Learned estimates of DFT results (not first-principles results):

Calculations on Ag2HfSe2S [#36] with ML-HSE06+D3 yield an E_form of -0.79 eV/atom.
Calculations on amorphous Ge26Sb16P58 (at.%) with ML-r2SCAN (remark: a learned potential made the glass) yield a dielectric constant κ (static) of 20.7.
With ML-r2SCAN, we obtain for the (110) surface of Ca2ScAl2Ag2Pb5 [#123] a surface energy σ of 0.56 J m-2.
Calculations on Co2As [#189] with ML-r2SCAN yield an E_form of 0.04 eV/atom.